formula	space group	theory	result
Au$_2$Ba$_5$O$_8$	I4/mmm	ML-r2SCAN meta-GGA	vibrational Helmholtz free energy at 50 K 44.0 meV/atom
LaYSn	I4/mmm	ML-r2SCAN meta-GGA	ΔE$_f$ with SOC -0.78 eV atom⁻¹